1. La₄RhSi (#8): ML-r2SCAN meta-GGA plasma frequency 1.86 eV
2. Pt₃Si₂ (#167): ML-r2SCAN meta-GGA plasma frequency 4.84 eV
3. Ag₂Mg₁₂Rh₇ (#174): ML-r2SCAN meta-GGA plasma frequency 3.74 eV
4. CaScAl₆In₆Cu₁₂ (#71): ML-r2SCAN meta-GGA plasma frequency 4.47 eV
5. Co₆FeCaC₂ (#123): ML-r2SCAN meta-GGA plasma frequency 2.47 eV
6. EuPtSn (P213): ML-r2SCAN meta-GGA plasma frequency 2.13 eV
7. Hf2RuOs (Fm-3m): ML-r2SCAN meta-GGA plasma frequency 3.51 eV
8. Pd6Sn2As (P-3m1): ML-r2SCAN meta-GGA plasma frequency 4.88 eV
9. NaCaIn2S4 (Imma): ML-r²SCAN, from the Fermi surface mean plasma frequency 2.67 eV
10. Al₁₃Si₂ (#2): ML-r2SCAN meta-GGA plasma frequency 8.88 eV
11. Hf₂FeNi (#123): ML-r2SCAN meta-GGA plasma frequency 4.83 eV
12. Y₁₂Ag₃SnAs₂C₆ (#187): ML-r2SCAN meta-GGA plasma frequency 2.15 eV
13. PtB₃Si₂ (#189): ML-r2SCAN meta-GGA plasma frequency 4.62 eV
14. TiNbB₄ (#55): ML-r2SCAN meta-GGA plasma frequency 4.60 eV
15. Fe4CdN (C2/c): ML-r2SCAN meta-GGA plasma frequency 2.72 eV
16. Sr₂YZn₂ (#160): ML-r2SCAN meta-GGA plasma frequency 2.63 eV
17. PdAg₅Zn₂ (#8): ML-r2SCAN meta-GGA plasma frequency 7.23 eV
18. Ti₇Zn₂Cu₂₂Pt (#221): ML-r2SCAN meta-GGA plasma frequency 2.64 eV
19. Mg₂Co₉Bi (#123): ML-r2SCAN meta-GGA plasma frequency 4.24 eV
20. Y₃Au₄Sn₄ (#71): ML-r2SCAN meta-GGA plasma frequency 2.97 eV
21. Sr2ZnPdN (P4/mmm): ML-r2SCAN meta-GGA plasma frequency 3.73 eV
22. SZrGa6 (P4/mmm): ML-r2SCAN meta-GGA plasma frequency 5.36 eV
23. Yb₄Cu₃Ge₂S₈ (#156): ML-r2SCAN meta-GGA plasma frequency 0.86 eV
24. Y8Co2Pd3S4 (P-421m): ML-r2SCAN meta-GGA plasma frequency 1.82 eV
25. Ba5AuGe2 (Pbam): ML-r2SCAN meta-GGA plasma frequency 1.24 eV
26. HfCuGe (#194): ML-r2SCAN meta-GGA plasma frequency 3.69 eV
27. MgAg (#221): ML-r2SCAN meta-GGA plasma frequency 8.74 eV
28. Zr₅Mn₈GaSi₄ (#147): ML-r2SCAN meta-GGA plasma frequency 1.47 eV
29. SrAl₄As₃ (#123): ML-r2SCAN meta-GGA plasma frequency 3.52 eV
30. Zr₃Cu₄Sn₆ (#139): ML-r2SCAN meta-GGA plasma frequency 3.37 eV
31. YCuZn₂ (#216): ML-r2SCAN meta-GGA plasma frequency 5.03 eV
32. Tb4RhCd (F-43m): ML-r2SCAN meta-GGA plasma frequency 1.52 eV